According to ML-r2SCAN, amorphous Co76Ta18Si6 (remark: a learned potential made the glass) has a mass density of 10.89 g/cm^3.
At the ML-r2SCAN+rVV10 with HSE06 band edges level, a film of skutterudite IrSb3(110) on tetragonal AgInSe2(101), fit 2 shows a valence band offset ΔEv (positive if lower in AgInSe2) of 0.92 eV.
According to ML-r2SCAN+rVV10, the (102) surface of InAlTe2 (I-42d) (from the bulk band edges) has an ionization potential of 5.00 eV.
At the ML-r2SCAN with HSE06 band edges level, Sr5Si3 on ZnO(10-10) (remark: this method failed a lab check) shows an electron Schottky barrier of -0.18 eV.
According to ML-r2SCAN+rVV10, the Pt(001)/Ti2N(101) interface (remark: this method failed a lab check) has a work of separation of 4.74 J/m2.
According to ML-r2SCAN, averaged at 300 K, over all directions, CaCr2SnO6 (R-3) has an average hole effective mass of 8.0 m₀.
According to ML-r2SCAN+rVV10, amorphous Ta6Se94 (remark: a learned potential made the glass) has a mass density of 4.40 g/cm^3.
According to ML-r2SCAN+rVV10 with HSE06 band edges, the Sr(111)/β-gallia-structured Ga2O3(100) interface has an electron Schottky barrier of -0.23 eV.
At the ML-r2SCAN+rVV10 level, the Cu3Au(111)/LiF(001) interface (remark: this method failed a lab check) shows a work of separation of 0.37 J/m2.
At the ML-r2SCAN with hybrid band edges level, a 4H-SiC channel with an a-Y0.8Sr0.2O1.02N0.25 dielectric (remark: a learned potential made the glass; this method failed a lab check) shows an electron tunneling barrier of -0.32 eV.
According to ML-r2SCAN, K2Ba3Si3Ge2 (P2_1/c) has a hole eff. mass of 1.95 m₀.
At the ML-HSE06 level, MgZn2AgBSe5 (C2) shows an ε_inf of 6.04.
At the ML-r2SCAN+U level, Cu2NbO4F (P2_1/c) (at T = 300 K) shows a lattice thermal conductivity κ_pure of isotopically pure material of 4.5 W/mK.
At the ML-r2SCAN level, CoGeS3 (I4_1/amd) shows a predicted electronic band gap of 0.53 eV.
According to ML-RPBE, the (10-10) surface of In (indium) (P6_3/mmc) has a DFT (RPBE) adsorption energy for O* of 0.69 eV.
At the ML-r2SCAN+rVV10 level, amorphous Ga66As34 (remark: a learned potential made the glass) shows an E-modulus of 65 GPa.